According to ML-r2SCAN+rVV10 shifted to the HSE06 gap, Pu3Np2Br5F10 (space group P1, triclinic) has a nc(589 nm) of 1.87.

According to ML-r2SCAN+U shifted to the HSE06 gap, Ni5ZnO8 (space group R-3m) has a nc(589 nm) of 2.77.